Estimated by a model fitted to DFT

At the ML-r²SCAN+rVV10 level, a film of LaPt2(111) on ZnGeO3(0001) (remark: this method failed a lab check: work of separation) shows a separation work of 2.17 J m-2.

According to ML-r²SCAN+rVV10, a film of TaAs2(10-1) on ThGe(100) has a separation work of 1.46 J m-2.

According to ML-r²SCAN+rVV10, a film of V2B3(010) on InAs(110) (remark: this method failed a lab check: work of separation) has a separation work of 2.65 J m-2.

According to ML-r²SCAN+rVV10, R-3m PdCoO2(0001) on I4/mmm SnF4(001) (remark: this method failed a lab check: work of separation) has a separation work of 1.03 J m-2.

At the ML-r²SCAN+rVV10 level, a film of cubic CuI(110) on CsO(011) shows a separation work of 0.26 J m-2.

At the ML-r²SCAN+rVV10 level, a film of V3Si(110) on LaTe(100) shows a separation work of 1.99 J m-2.

According to ML-r²SCAN+rVV10, a film of TaN(10-10) (P-6m2) on HoHg(110) has a separation work of 2.45 J m-2.

At the ML-r²SCAN+rVV10 level, a film of CdZnTe2(100) [zincblende (110)] on CuAlS2(110) shows a separation work of 0.34 J m-2.

According to ML-r²SCAN+rVV10, R-3m Bi(01-12) on Pmmn Ag3Sn(001) has a separation work of 0.95 J m-2.

At the ML-r²SCAN+rVV10 level, a film of ZrRu(100) on ZrN(100) shows a separation work of 5.1 J m-2.

At the ML-r²SCAN+rVV10 level, C2/c LaNbO4(110) on I4/mmm Ca2ZnN2(110) shows a separation work of 1.01 J m-2.

According to ML-r²SCAN+rVV10, a film of Ir2P(110) on CoGe2(201) has a separation work of 3.2 J m-2.

At the ML-r²SCAN+rVV10 level, a film of Hf5Ge3(10-10) on Ga2AsP(112) [zincblende (110)] (remark: this method failed a lab check: work of separation) shows a separation work of 2.6 J m-2.

At the ML-r²SCAN+rVV10 level, a film of CaCN2(11-20) on LiBr(110) shows a separation work of 0.5 J m-2.

According to ML-r²SCAN+rVV10, a film of hexagonal NbN(10-10) on ZrCoBi(110) (remark: this method failed a lab check: work of separation) has a separation work of 2.33 J m-2.

According to ML-r²SCAN+rVV10, a film of YPt3(100) on NiSb(0001) has a separation work of 3.53 J m-2.